Machine-learning estimates, not calculations

At the estimated r2SCAN+rVV10 level, a P213 RhSi(111)/P63/mmc GaSe(0001) stack (remark: this method failed a lab check: work of separation) shows a work of separation of 1.27 J/m^2.

According to estimated r2SCAN+rVV10, an I41md TaP(001)/Cmcm VB(010) stack has a work of separation of 5.23 J/m^2.

At the estimated r2SCAN+rVV10 level, Cmc21 WP2(021) on I4/mmm HfH2(112) shows a work of separation of 2.75 J/m^2.

According to estimated r2SCAN+rVV10, Pm-3m FeCo(110) on P4mm BaTiO3(210) (remark: this method failed a lab check: work of separation) has a work of separation of 1.77 J/m^2.

According to estimated r2SCAN+rVV10, a P63/mcm Hf5Si3(10-10)/Pbcn BiVO4(010) stack (remark: this method failed a lab check: work of separation) has a work of separation of 3.2 J/m^2.

According to estimated r2SCAN+rVV10, a Fm-3m KCl(100)/P3m1 CuScS2(11-20) stack has a work of separation of 0.58 J/m^2.

According to estimated r2SCAN+rVV10, a P6422 TaSi2(10-11)/Fm-3m Pb(100) stack has a work of separation of 1.54 J/m^2.

According to estimated r2SCAN+rVV10, a Pnma SrIn2O4(100)/P-3m1 SnSe2(0001) stack has a work of separation of 0.38 J/m^2.